# Neural-network predictions for known or invented materials (not calculations)

compound & symmetry & functional & CBM effective mass [m0] \\
\hline
CoAlO3 & Pnma & ML-r2SCAN+U & 1.71 \\
SrGe3Se4 & Pm & ML-r2SCAN+rVV10 & 0.31 \\
Na2CuC2O6 & R-3 & ML-r2SCAN & 11.1 \\
calcium aluminum gallium oxide CaAlGaO4 & Pmmm & ML-r2SCAN & 0.39 \\
EuGeSbO6 & P-31c & ML-r2SCAN & 12.5 \\
SrCu2TeO6 & P21/c & ML-r2SCAN & 12.7 \\
neodymium bismuth indium oxide NdBiIn2O6 & R3 & ML-r2SCAN & 1.05 \\
potassium beryllium protactinium oxide K3Be2PaO6 & P-3m1 & ML-r2SCAN & 2.46 \\
Sr3B4O9 & Cc & ML-r2SCAN & 0.57 \\
Rb3GeSe3 & C2/m & ML-r2SCAN+rVV10 & 0.64 \\
LiBr2 & Pnna & ML-r2SCAN & 1.22 \\
ordered Hg0.25Cd0.75Cl2 & R-3m & ML-r2SCAN+U+rVV10 & 0.43 \\
HfHPoCl & R3m & ML-r2SCAN+rVV10 & 0.60 \\
VOF3 (vanadium(V) oxyfluoride) & Cm & ML-r2SCAN+U+rVV10 & 13.4 \\
La6SiCl11 & C2/m & ML-r2SCAN+rVV10 & 2.32 \\
yttrium indium nitride YInN2 & P6_3mc & ML-r2SCAN & 0.208 \\
C2H8SrCl2N4S2 & Pmn2_1 & ML-r2SCAN+rVV10 & 1.86 \\
manganese aluminum protactinium oxide MnAlPa2O8 & Pbam & ML-r2SCAN & 5.3 \\
Sc3BiPbS7 & P-1 & ML-r2SCAN & 0.93 \\
cesium bismuth bromide Cs2BiBr5 & Pnma & ML-r2SCAN+rVV10 & 1.20 \\
aluminum gallium silver fluoride Al6Ga3Ag6F43 & P-3m1 & ML-r2SCAN+U & 5.9 \\
indium selenide In2Se5 & C2/c & ML-r2SCAN, over all directions & 0.39 \\
La(CO3)2(OH)·3H2O & P-1 & ML-r2SCAN+rVV10 & 13.2 \\
zinc molybdenum oxide Zn2MoO4 & P4_122 & ML-r2SCAN+U & 6.1 \\
TiSn(PO4)2 & P21/m & ML-r2SCAN & 11.1 \\
Sn6TaKP6Se22 & P-1 & ML-r2SCAN+rVV10 & 3.1 \\
C14H18Y2OSe & P-1 & ML-r2SCAN+rVV10 & 5.3 \\
RhAl3SeO7 & Pm & ML-r2SCAN+rVV10 & 1.66 \\
LaCe3Tl4Ge4Cl8 & Cm & ML-r2SCAN+rVV10 & 0.60 \\
Ba3Ge2B6O16 & P-1 & ML-r2SCAN+rVV10 & 0.66 \\
Ca5LiTeIO12 & P2_1/c & ML-HSE06 with spin-orbit coupling where it matters, over all directions & 0.75 \\
rubidium potassium magnesium oxide RbKMgO2 & C2/c & ML-r2SCAN & 0.41 \\